ML-r2SCAN meta-GGA gives CCe4N3 (space group R-3m, rhombohedral) an electron-phonon resistivity at 300 K of 65 μΩ·cm.
ML-r2SCAN meta-GGA gives the (001) surface of Ce3PuTl4Cu3AgS12 (space group Cmcm) a surface energy per unit area of 0.29 J m⁻².
ML-r2SCAN+rVV10 predicts that Fm-3m CdO(100) on I4/mmm Sr2TiO4(001) (remark: this method failed a lab check) has an ideal work of separation (W_sep) of 0.91 J m⁻².
ML-r2SCAN+rVV10 predicts that amorphous Hf0.74Al0.22Ca0.04O1.392N0.306 (remark: a learned potential made the glass) has an E_form of -3.23 eV/atom.